Estimates, from a fitted model

Just to confirm, the room-temperature ML-estimated photoelectric work function of AuS₂ is 5.53 electronvolts.